{"formula": "calcium zinc oxysulfide", "sg": "P63mc, hexagonal", "xc": "ML-DFT (r2SCAN)", "hole effective mass mp* [m_0]": 1.08}
{"formula": "orthorhombic lanthanum gallate (110)/rhombohedral nickel titanate (0001) heterostructure", "xc": "ML-r2SCAN+rVV10 with HSE06 band edges", "valence band offset (LaGaO3 relative to NiTiO3) [eV]": -0.56}
{"formula": "Sn2As2S6", "sg": "P21/c", "case": "at 300 K", "xc": "ML-DFT (r2SCAN)", "lattice thermal conductivity κl in the absence of isotopic disorder [W/m·K]": 0.49}
{"formula": "orthorhombic La4O4Se3 (100)/cubic Li2AgSb (110) heterostructure", "xc": "ML-r2SCAN+rVV10 with HSE06 band edges", "valence band offset (La4O4Se3 relative to Li2AgSb) [eV]": -2.12}
{"formula": "tetragonal zinc silicon arsenide (100)/γ-Mg2GeO4 (110) interface", "xc": "ML-r2SCAN+rVV10", "remark": "this method failed a lab check", "ideal work of separation [J/m^2]": 1.61}
{"formula": "erbium antimonide/silicon (110) contact, with Ge segregation", "xc": "ML-r2SCAN with HSE06 band edges", "remark": "this method failed a lab check; 4f levels left out", "Ec − EF at the interface [eV]": 0.54}
{"formula": "Zr5SnSe5", "sg": "C2/m, monoclinic", "xc": "ML-DFT (r2SCAN)", "bulk resistivity at room temperature [uOhm cm]": 73}
{"formula": "K4LiTiPt2O3", "sg": "Cmm2, orthorhombic", "xc": "ML-DFT (r2SCAN)", "formation energy [eV per atom]": -1.51}
{"formula": "Y2Ge2O7", "sg": "P21/m", "case": "Ge migration by the interstitial mechanism, charge: 2, path: the easiest", "xc": "ML-r2SCAN+U on a learned potential's paths", "diffusion energy barrier [eV]": 0.87}
{"formula": "silver orthovanadate", "sg": "P-421c, tetragonal", "xc": "ML-DFT (r2SCAN)", "high-frequency relative permittivity": 5.27}
{"formula": "cesium magnesium tribromide", "sg": "Pm-3m, cubic", "xc": "ML-DFT (r2SCAN)", "formation energy [eV per atom]": -1.84}
{"formula": "BaCr2VO6", "sg": "C2/m, monoclinic", "xc": "ML-r2SCAN+U", "hole effective mass mp* [m_0]": 7.1}
{"formula": "film of Cu3Au (111) on palladium silicide (11−21) (Fe2P type)", "xc": "ML-r2SCAN+rVV10", "remark": "this method failed a lab check", "ideal work of separation [J/m^2]": 2.84}
{"formula": "monolayer Bi2Te3 on As(01-12)", "xc": "ML-r2SCAN+rVV10", "work of adhesion W_adh for rigid separation [J/m^2]": 0.33}
{"formula": "amorphous W94Al6 oxide", "xc": "ML-r2SCAN with HSE06's shift", "remark": "a learned potential made the glass; this method failed a lab check", "estimated optical gap E_opt from Tauc extrapolation [eV]": 3.98}
{"formula": "alumina/crystalline Zr3NbC4 interface", "xc": "ML-DFT (r2SCAN)", "remark": "a learned potential made the glass", "work of adhesion Wad for rigid separation [J/m^2]": 1.38}
{"formula": "NaLuZnWO6", "sg": "P21, monoclinic", "xc": "ML-r2SCAN, quasi-harmonic to first order", "average linear CTE at 300 K (r2SCAN) [10⁻⁶/K]": 10.8}
{"formula": "Ca2Rh6C", "sg": "Fm-3m", "case": "(331) surface", "xc": "ML-DFT-PBEsol", "workfunction [eV]": 3.85}
{"formula": "amorphous Ge19As5Se76", "xc": "ML-r2SCAN+rVV10", "remark": "a learned potential made the glass", "energy of formation ΔEf [eV per atom]": -0.10}
{"formula": "HfCu2Pd5", "sg": "I4/mmm, tetragonal", "xc": "ML-DFT (r2SCAN)", "free-carrier plasma frequency [eV]": 3.74}
{"formula": "amorphous (Al2O3)0.576(HfO2)0.305(Y2O3)0.119", "xc": "ML-r2SCAN+rVV10", "remark": "a learned potential made the glass", "Young's modulus [GPa]": 144}
{"formula": "zirconia/Be3Hf interface", "xc": "ML-DFT (r2SCAN)", "remark": "a learned potential made the glass", "work of adhesion Wad for rigid separation [J/m^2]": 3.79}
{"formula": "amorphous Si81Au19 oxynitride with 30% N", "xc": "ML-DFT (r2SCAN)", "remark": "a learned potential made the glass", "per-atom formation energy [eV per atom]": -2.07}
{"formula": "Cu2RaSe3", "sg": "Immm, orthorhombic", "case": "(101) facet, from the bulk band edges", "xc": "ML-DFT (r2SCAN)", "ionisation energy [eV]": 4.52}